At the ML-r²SCAN level, Ta2AlV2GaSb3O3 [Pmmn, orthorhombic] shows a lead of parallel spins over the best other order of -105 meV per magnetic atom.

According to ML-r2SCAN+rVV10, ScBiS3 [Pnma, orthorhombic] (at 300 K) has a median free path (heat carriers) of 22.8 nm.

According to ML-r²SCAN, praseodymium oxide bromide [P4/nmm, tetragonal] has an electronic polarisability of 8.0 Å³ per formula unit.

At the ML-r2SCAN+rVV10 shifted to the HSE06 gap level, Ba4Te2SeO [P2/m, monoclinic] shows a refractive index at 589 nm of 2.43.

At the ML-r2SCAN+rVV10 level, Ba3SeO2 [P-3m1, trigonal] shows an estimated least direct gap slope with log volume of 1.73 eV.

According to ML-r²SCAN, Mn7Nb2V45As9 [R-3m] has an interband ε2 (0.5 eV) of 98.

At the ML-r2SCAN+rVV10 level, HgZnS2 [R3m] (at 300 K) shows a lattice thermal diffusivity of 1.12 mm²/s.

According to ML-r²SCAN, VGe [Pmm2, orthorhombic] (remark: probably metallic, and in good metals electrons carry most of the heat) has a minimum lattice thermal conductivity of 1.15 W/(m K).

At the ML-r2SCAN+rVV10 level, SnSb2Te4(0001) (R-3m)/silicon nitride (10-10) (P63/m) shows an interface dipole of -1.11 eV.

At the ML-r2SCAN+rVV10 level, Y5Bi4Se [Immm, orthorhombic] shows a lowest plasmon of 2.4 eV.

According to ML-r²SCAN, Co13Cu3Se24S2 [C2/m, monoclinic] has a rms Fermi velocity of 2.49 ×10⁵ m/s.

According to ML-HSE06+SOC, Zn0.375Cd0.625Se/AlAs0.3125Sb0.6875 on GaSb(001) has an estimated first layer's gap of 1.42 eV.